Estimated by a model fitted to DFT

ML-estimated HSE06 run on GaAs, Sc_Ga-Nᵢ complex finished: binding energy (positive if they attract) (Sc_Ga(0) + N_i(+1) → Sc_Ga–N_i(+1)) = 0.38 eV
ML-HSE06 run on GaN, In_Ga-Se_N complex finished: binding energy (positive if they attract) (In_Ga(0) + Se_N(+1) → In_Ga–Se_N(+1)) = -0.19 eV
ML-HSE06 run on 4H-SiC (P6₃mc, hexagonal), F_Si-P_Si complex finished: binding energy (positive if they attract) (between neutral defects) = 2.15 eV
surrogate HSE06 run on zinc-blende SiGe (F-43m), Pt on Si's site next to Se on Si's site, an ordered alloy finished: binding energy (positive if they attract) (Pt_Si(-1) + Se_Si(+1) → Pt_Si–Se_Si(0)) = 0.7 eV
ML-HSE06 run on GaSb, Zr_Ga-Cᵢ complex finished: binding energy (positive if they attract) (Fermi level at mid-gap) = 0.45 eV
estimated HSE06 run on hexagonal La2O3 (P-3m1), Ag on La's site next to C on O's site finished: binding energy (positive if they attract) (between neutral defects) = 5.49 eV
estimated HSE06 run on monoclinic HfO₂ (P2₁/c, monoclinic), Se_O-Nᵢ complex finished: binding energy (positive if they attract) (Se_O(0) + N_i(-3) → Se_O–N_i(-3)) = 0.38 eV
estimated HSE06 run on α-Al2O3 (R-3c), Be on Al's site next to Sn on Al's site finished: binding energy (positive if they attract) (Be_Al(0) + Sn_Al(+1) → Be_Al–Sn_Al(+1)) = 0.29 eV
ML-predicted HSE06 run on HfZrO4 (Pc), As on O's site next to interstitial Co, an ordered alloy finished: binding energy (positive if they attract) (As_O(+5) + Co_i(+3) → As_O–Co_i(+8)) = -1.48 eV
surrogate HSE06 run on zinc-blende InP (F-43m), As on In's site next to N on P's site finished: binding energy (positive if they attract) (As_In(+1) + N_P(0) → As_In–N_P(+1)) = 0.28 eV
ML-HSE06 run on InGaZnO₄ (P2/m, monoclinic), Fe_In-Nb_In complex, chemically ordered alloy finished: binding energy (positive if they attract) (Fe_In(0) + Nb_In(+2) → Fe_In–Nb_In(+2)) = 0.1 eV
surrogate HSE06 run on monoclinic ZrO2 (P21/c), Mg on Zr's site next to Nb on Zr's site finished: binding energy (positive if they attract) (Mg_Zr(-2) + Nb_Zr(+1) → Mg_Zr–Nb_Zr(-1)) = 0.55 eV
estimated HSE06 run on Ge, Naᵢ-Oᵢ complex finished: binding energy (positive if they attract) (between neutral defects) = 0.37 eV
estimated HSE06 run on zinc-blende ZnS (F-43m), P on Zn's site next to interstitial H finished: binding energy (positive if they attract) (P_Zn(+1) + H_i(-1) → P_Zn–H_i(0)) = 1.65 eV
surrogate HSE06 run on 2H-WSe2 (P63/mmc), Br on Se's site next to N on Se's site finished: binding energy (positive if they attract) (Br_Se(+1) + N_Se(-1) → Br_Se–N_Se(0)) = 0.54 eV
surrogate HSE06 run on tetragonal rutile SnO₂, K_Sn-Zn_Sn complex finished: binding energy (positive if they attract) (K_Sn(+1) + Zn_Sn(0) → K_Sn–Zn_Sn(+1)) = 2.05 eV
surrogate HSE06 run on AlN, Al_N-C_N complex finished: binding energy (positive if they attract) (Al_N(-1) + C_N(-1) → Al_N–C_N(-2)) = -0.04 eV
surrogate HSE06 run on bixbyite In₂O₃, As_O-Re_In complex finished: binding energy (positive if they attract) (As_O(+2) + Re_In(+3) → As_O–Re_In(+5)) = -0.5 eV
surrogate HSE06 run on quartz (SiO₂) (P3₂21, trigonal), Na_Si-Beᵢ complex finished: binding energy (positive if they attract) (Fermi level at the conduction band's bottom) = 1.42 eV
ML-estimated HSE06 run on HfSiO₄ (I4₁/amd, tetragonal), Mg_Hf-Si_Hf complex finished: binding energy (positive if they attract) (between neutral defects) = 1.01 eV
surrogate HSE06 run on zinc-blende ZnSe, potassium substituting for zinc paired with silicon substituting for zinc finished: binding energy (positive if they attract) (between neutral defects) = 2.59 eV
ML-estimated HSE06 run on α-quartz GeO₂ (P3₁21, trigonal), C_O-Mg_Ge complex finished: binding energy (positive if they attract) (C_O(+2) + Mg_Ge(+1) → C_O–Mg_Ge(+3)) = 6.4 eV
ML-HSE06 run on Si, Coᵢ-Crᵢ complex finished: binding energy (positive if they attract) (between neutral defects) = 0.58 eV
surrogate HSE06 run on 2H-MoS₂ (P6₃/mmc, hexagonal), Ge_Mo-Ti_Mo complex finished: binding energy (positive if they attract) (Ge_Mo(0) + Ti_Mo(0) → Ge_Mo–Ti_Mo(0)) = 0.06 eV